These calculated values have been blurred a little, so none is exact

HZO (space group Pc, #7), C_O–Ti_Hf center, alloy with ordered site occupancy
functional: approximate HSE06
E(2-/2+) - E_VBM: 3.04 eV

monoclinic hafnium oxide, F_O–N_i center
functional: approximate HSE06
remark: F_O–N_i(-2) can rearrange into a lower defect; F_O–N_i can rearrange into a lower defect
E(2-/0) - E_VBM: 3.33 eV

c-boron nitride, O_N–S_N center
functional: approximate HSE06
binding energy of the complex (O_N^• + S_N^• ⇌ (O_N-S_N)^••, positive if bound): -0.79 eV

fluorite calcium fluoride, La_Ca–Na_Ca center
functional: approximate HSE06
remark: the host may rearrange around La_Ca–Na_Ca(-2)
E_CBM - E(2-/-): -0.1 eV

wurtzite ZnO (space group P63mc), Si on Zn's site next to interstitial H
functional: approximate HSE06
binding energy of the complex (neutral defects, positive if bound): -0.73 eV

diamond (carbon), N_C–V_C center
functional: approximate HSE06
binding energy of the complex (N_C^• + V_C^× ⇌ (N_C-V_C)^•, positive if bound): 2.4 eV

4H-silicon carbide, Si_C–V_C center
functional: approximate HSE06
remark: Si_C–v_C(-2) can rearrange into a lower defect; Si_C–v_C can rearrange into a lower defect
binding energy of the complex (Si_C^× + V_C′′ ⇌ (Si_C-V_C)′′, positive if bound): 1.8 eV

wurtzite aluminum nitride (space group P63mc, #186), Cr interstitial migration, q=+3, unpaired electrons: 3
functional: approximate r2SCAN
2D migration barrier in the (0 0 1) plane: 2.86 eV

wurtzite gallium nitride, O_N–Si_Ga center
functional: approximate HSE06
binding energy of the complex (O_N^• + Si_Ga^• + 2 e⁻ ⇌ (O_N-Si_Ga)^×, positive if bound): -0.7 eV

α-alumina, F_O–La_Al center
functional: approximate HSE06
remark: the host may rearrange around F_O–La_Al(+3)
E_CBM - E(2+/3+): 8.73 eV

low quartz (silica), P_Si–S_O center
functional: approximate HSE06
E_CBM - E(-/+): 2.15 eV

wurtzite BeO (space group P63mc), vacancy of O next to interstitial H
functional: approximate HSE06
remark: the atom fills the vacancy
binding energy of the complex (V_O^× + H_i^• ⇌ (V_O-H_i)^•, positive if bound): 3.89 eV